## Fe3N2 in I4/mmm
ML-r2SCAN meta-GGA results
mean linear thermal expansion at 300 K: 9.8 ppm/K

## WGaSe3 in P3
ML-r²SCAN+rVV10 results
mean linear thermal expansion at 300 K: 8.0 ppm/K

## Re3C2 in P-6m2
ML-r²SCAN, quasi-harmonic to first order results
mean linear thermal expansion at 300 K by r2SCAN: 4.2 10⁻⁶/K

## CoEr2Si2 in C2/m
ML-r²SCAN, quasi-harmonic to first order results
mean linear thermal expansion at 300 K by r2SCAN: 9.7 10⁻⁶/K

## ScCuSrS3 in P21/m
ML-r²SCAN+rVV10, quasi-harmonic to first order results
mean linear thermal expansion at 300 K by r2SCAN: 13.7 10⁻⁶/K

## Fe3HfB2 in P6/mmm
ML-r²SCAN, quasi-harmonic to first order results
mean linear thermal expansion at 300 K by r2SCAN: 7.7 10⁻⁶/K

## Mo3C2 in P4/mbm
ML-r2SCAN meta-GGA results
mean linear thermal expansion at 300 K: 6.2 ppm/K

## ZrN in Pna21
ML-r²SCAN, quasi-harmonic to first order results
mean linear thermal expansion at 300 K by r2SCAN: 5.9 10⁻⁶/K